Estimates, from a fitted model

# ML-estimated highest optical mode frequency [cm⁻¹]
Ca₀.₅Ni₀.₅FI (P4/nmm) = 441
PH₄IO₄ = 3304
WV₂O₈ (Pnma) = 1038
GdCuCl = 235
Ba₂SmAl₃Zn₃ = 254
ClF = 644
Zr₂SeN₂ = 601
V1.94As0.06O5 (Pmmn) = 1020